These calculated values have been blurred a little, so none is exact

Crystal, Space group, Case, Method, Remark, Result
cubic Y2O3, Ia-3, N on O's site next to a vacancy of Y, approximate hybrid DFT (HSE06), -, double donor level (1+/2+) below Ec 3.47 eV
baddeleyite-type HfO2, -, Ti_Hf–Sr_Hf center, approximate hybrid DFT (HSE06), the host may rearrange around Sr_Hf–Ti_Hf(0), transition level (2-/0) below Ec 3.85 eV
AlN (aluminum nitride), -, N_i–B_Al center, approximate hybrid DFT (HSE06), -, donor level (0/1+) below Ec 4.16 eV